TaNi5 (space group C2/m)
functional: ML-r2SCAN meta-GGA
average linear thermal expansion coefficient at 300 K: 10 ppm/K

Dy2O2I (space group P-3m1), (0001) surface
functional: ML-r2SCAN meta-GGA
WF: 3.6 eV

Ca2Mg2TiN4 (space group P-1)
functional: ML-r2SCAN+rVV10
conduction-band effective mass: 0.6 m_0

Mn9Cd4S11 (space group Pm)
functional: ML-r2SCAN+rVV10
compression modulus: 52 GPa

RbK2BiCl6 (space group R3)
functional: ML-r2SCAN+rVV10
conduction-band effective mass: 2.7 m_0

In0.3125Ga0.6875As/In0.5625Ga0.4375P on InP(001)
functional: ML-HSE06 with spin–orbit coupling
remark: this method failed a lab check
conduction band lineup (In0.5625Ga0.4375P measured from In0.3125Ga0.6875As): 0.4 eV

melt-quenched amorphous GeSbSe (atomic ratio Ge:Sb:Se = 31:7:62)
functional: an ML model of a learned potential
ρ: 4.4 g/cm3

amorphous 58Ga2O3–42La2O3 (mol%)
functional: ML-r2SCAN meta-GGA
remark: a learned potential made the glass
energy of formation per atom: -2.8 eV/atom

LiSi2N3 (space group P61)
functional: ML-HSE06 hybrid DFT
estimated bandgap: 6.0 eV

CuPN2 (space group I-42d), Mg dopant on a Cu site (Mg(Cu))
functional: ML-HSE06 hybrid DFT
remark: further charges may be stable
(+/0) defect level above the top of the valence band: 3.3 eV

VCuSi (space group I4/mmm), (100) surface
functional: ML-r2SCAN meta-GGA
WF: 4.5 eV

Nd2ZnO4 (space group Cmce)
functional: ML-HSE06 hybrid DFT
remark: 4f levels left out
estimated bandgap: 3.3 eV